Machine-learning estimates, not calculations

| Crystal | Theory | Remark | Work of separation [J/m²] |
|---|---|---|---|
| Fm-3m Al(100) on P-3m1 BaMg2Bi2(0001) | surrogate r2SCAN+rVV10 | this method failed a lab check: work of separation | 0.85 |
| NiSb(0001) (P63/mmc)/Bi(0001) (R-3m) junction | surrogate r2SCAN+rVV10 | - | 1.48 |